Estimates, from a fitted model

# ML-estimated ion-clamped dielectric constant
Cd0.7Mg1.3Si = 17
Na0.8Rb0.2Br = 2.5
BaCu2GeTe4 = 10
CuF = 3.4
DyInO3 = 3.8
NaCdSb = 13
Gd2NiO4 = 4.8
BaV2Cl12 = 4.1
Pb3MgTa2O9 = 5.6
PdCuAg2O4 = 9
ZrPCl = 7.2
EuBe2P2 = 10
Cs4ZnFe2Hg2O8 = 3.8
GaCl = 5.2
Ca2Mg2Fe12O22 = 5.3
LiCrSe4 = 9
Dy4Au2O9 = 4.9
Dy2Se7Si2 = 6.5
Sr6SeS5 = 4.4
Pr(BS2)3 = 6.0
NaGaS2 = 4.2
RbFe(SO4)2 (P-3m1) = 2.9
Ca4GeP0.03As3.97 = 9
Mg2Ge0.9Si0.1 = 14
Eu2CoO4 = 5.1